- Li9Ni6Ge2P3Se18 in Fddd: ML-DFT-r2SCAN electronic dielectric constant 9.3
- triclinic AlTa$_{3}$Ba$_{3}$OF$_{22}$ in P-1, #2: ML-DFT-HSE06 electronic dielectric constant 2.31
- Cu9C22N11 in Ima2: ML-DFT-HSE06 electronic dielectric constant 4.28
- tetragonal Mg$_{8}$As$_{14}$WO$_{46}$ in I4/mcm, #140: ML-DFT-r2SCAN r2SCAN-calculated ε$_{inf}$ 3.56
- triclinic Ge$_{3}$SO$_{8}$ in P1, #1: ML-DFT-HSE06 electronic dielectric constant 2.75
- C15H13N5O2 in Pc: ML-HSE06, on the structure from r²SCAN electronic dielectric constant 2.96
- orthorhombic PbO in Pbcm, #57: ML-DFT-HSE06 electronic dielectric constant 5.96
- monoclinic Mo$_{2}$GaAgO$_{8}$ in C2/c, #15: ML-r²SCANh electronic dielectric constant 4.26
- CdMgSeS in R3m: ML-DFT-HSE06 electronic dielectric constant 4.81
- GdNiSb in F-43m: ML-DFT-HSE06 electronic dielectric constant 16.0
- monoclinic PrNO$_{3}$ in P2$_{1}$/m, #11: ML-DFT-r2SCAN r2SCAN-calculated ε$_{inf}$ 3.72
- HfZr15O32 in P1: ML-HSE06, on the structure from r²SCAN+U+rVV10 electronic dielectric constant 4.57
- Y5O12 in Pbcn: ML-r²SCAN+U and HSE06 electronic dielectric constant 3.77
- monoclinic SbO$_{5}$V in C2/c, #15: ML-DFT-HSE06 electronic dielectric constant 3.76
- rhombohedral SrGa$_{2}$O$_{7}$B$_{2}$ in R-3c, #167: ML-DFT-r2SCAN electronic dielectric constant 2.59
- monoclinic GaSc$_{2}$O$_{4}$ in C2/m, #12: ML-DFT-r2SCAN electronic dielectric constant 4.44
- Ge12B13O24N13 in P-6: ML-DFT-r2SCAN r2SCAN-calculated ε$_{inf}$ 2.91
- orthorhombic Mn$_{2}$SrO$_{4}$ in Pbcm, #57: ML-r²SCAN and r²SCAN+rVV10 electronic dielectric constant 4.85
- rhombohedral PbRb$_{4}$Cl$_{6}$ in R-3c, #167: ML-DFT-HSE06 electronic dielectric constant 2.66
- monoclinic VFrP$_{2}$S$_{7}$ in C2, #5: ML-DFT-HSE06 electronic dielectric constant 4.54
- LiGd2MnRuO8 in P21/c: ML-DFT-HSE06 electronic dielectric constant 6.09
- C8H10CdK2N2 in C2/c: ML-DFT-r2SCAN r2SCAN-calculated ε$_{inf}$ 2.47
- monoclinic MoFe$_{2}$O$_{6}$ in C2, #5: ML-DFT-HSE06 electronic dielectric constant 3.96
- monoclinic WSmO$_{4}$ in P2/c, #13: ML-HSE06, on the structure from r²SCAN+U electronic dielectric constant 4.67